Neural-network predictions for known or invented materials (not first-principles results).

ML-r2SCAN meta-GGA gives BaSr8Mo3O18 (P1) an effective mass of holes of 10.7 m_0. ML-r²SCAN+rVV10 gives Na8Mg5Zn3As2P6 (P1) (T = 300 K) a lattice thermal conductivity κ_pure of isotopically pure material of 1.44 W/m·K. ML-HSE06 hybrid DFT gives Hf on Nb's site in Ca2LaNbO6 (R3) (remark: further charges may be stable) a charge-state transition level (+/0) referenced to the VBM of 0.61 eV. ML-r²SCAN+rVV10 predicts that amorphous Mg9Ge12As79 (remark: a learned potential made the glass) has an elastic modulus (E) of 37.5 GPa. ML-r²SCAN+rVV10 with HSE06 band edges predicts that cerium (111) deposited on scandium phosphate (100) has a Schottky barrier Φ_n of 1.43 eV. ML-r²SCAN+rVV10 gives Er and Bi on each other's sites in Tl3Bi2ErTe6 (C2/m) (charge: 0) an energy required to interchange two atoms on nearby lattice sites of 0.00 eV. ML-r²SCAN+rVV10 predicts that hafnium (0001) [P63/mmc] on a gallium germanium telluride (0001) [R-3m] substrate (remark: this method failed a lab check) has an ideal work of separation (W_sep) of 1.45 J/m². ML-r2SCAN meta-GGA gives SrPbCl2F8 (P-42m) an effective mass of holes of 10.2 m_0.